glassy Si₂₄.₂B₈.₇Zr₆.₈O₃₀.₇N₂₉.₅ was studied in ML-r²SCAN with HSE06's shift (remark: a learned potential made the glass; this method failed a lab check), where its predicted Tauc gap equals 3.81 eV.
ScCrS₃ [No. 182] was studied in ML-r2SCAN meta-GGA, where its shear modulus equals 48.9 GPa.
Tin incorporated on the bismuth sublattice in BiAlO₃ [No. 161] (in the growth that favours it most) was studied in ML-r²SCAN with HSE06 band edges (remark: further charges may be stable), where its formation energy with Fermi level in mid gap equals 1.83 eV.
The Ag–F antisite pair in Ag₃RhBr₂F₆ [No. 12] (charge: 0) was studied in ML-r2SCAN meta-GGA, where its energy to exchange two nearby atoms equals 1.76 eV.
Within ML-r2SCAN meta-GGA, the ScRu/6H-SiC(0001) interface is found to have an interface energy of 1.15 J/m².
InP₀.₃₇₅As₀.₆₂₅/Al₀.₃₁₂₅Ga₀.₆₈₇₅As₀.₁₈₇₅P₀.₈₁₂₅, pseudomorphic on MgS₀.₆₈₇₅Se₀.₃₁₂₅(110) was studied in ML-HSE06+SOC (remark: this method failed a lab check), where its electron barrier from the first layer into the second equals 0.48 eV.
P6/mmm AlB2(10-11) on Pnma CuSbS2(001) was studied in ML-r²SCAN+rVV10 with HSE06 band edges (remark: this method failed a lab check), where its electron barrier equals 0.54 eV.
1L-PbI₂ in contact with NbSe₂ was studied in ML-r²SCAN+rVV10 with HSE06 band edges (remark: this method failed a lab check), where its electron barrier equals 1.51 eV.
Within ML-r²SCAN with HSE06 band edges, YNi3 on 4H-SiC(000-1) (remark: this method failed a lab check) is found to have an electron barrier of 1.35 eV.
Within ML-DD-RSH-CAM, Sn on In's site in InNbO4 [P2/c] (remark: further charges may be stable) is found to have a transition level above valence band (+1/0) of 4.97 eV.
Within ML-r2SCAN meta-GGA, the (110) facet of Ba₃B₁₇O₄ [No. 31] is found to have an ionization energy of 3.56 eV.
Sc₂Al₃Ge₃BO₁₅ [No. 2] was studied in ML-r2SCAN meta-GGA (remark: without LO-TO splitting), where its highest zone-center phonon equals 1025 cm⁻¹.
orthorhombic Gd₂TiO₅ was studied in ML-r2SCAN meta-GGA, where its bulk modulus equals 146 GPa.
C26H20B2Br2N4O4 [P-1] was studied in ML-HSE06 hybrid DFT, where its predicted band gap equals 2.80 eV.
A neutral vacancy on the oxygen sublattice in SrMg₂O₄ [No. 88] (O-rich) was studied in ML-r2SCAN meta-GGA, where its formation energy equals 0.83 eV.
Within an ML model of a dielectric-dependent hybrid+SOC, BaTi₀.₂₅Zr₀.₇₅O₃/PbSnO₃, pseudomorphic on PbHf₀.₇₅Sn₀.₂₅O₃(001) (remark: this method failed a lab check) is found to have an electron barrier from the first layer into the second of -0.66 eV.
cubic Y₃Al₅O₁₂(110) with an antiferroelectric PbZrO₃(100) overlayer was studied in ML-r²SCAN+rVV10 (remark: this method failed a lab check), where its work of separation equals 1.65 J/m².
Within ML-r²SCAN+U, Mn₃FeCo₂Sn₃O₁₂ [No. 149] is found to have a predicted band gap of 1.26 eV.
Within ML-r2SCAN meta-GGA, cobalt dissolved at low concentration in Pd [No. 191] is found to have a heat of solution from its element of -0.18 eV.
PdSiLu2O6 [I-42d] was studied in ML-r²SCAN+rVV10, where its shear modulus equals 65 GPa.
Within ML-r2SCAN meta-GGA, amorphous Zn57In32Ge11 oxide (remark: a learned potential made the glass) is found to have a static dielectric constant of 13.6.
YBrCl₂ [No. 12] was studied in ML-r²SCAN+U+rVV10, where its electron effective mass equals 1.37 electron masses.
Within ML-HSE06 hybrid DFT, Te2MoO6 [C2/c] is found to have an electronic permittivity of 4.97.
Ti2Cu3Pt3 [P63/mmc] was studied in ML-DFT (PBEsol), where its phonon-limited resistivity at 300 K equals 32.3 μΩ cm.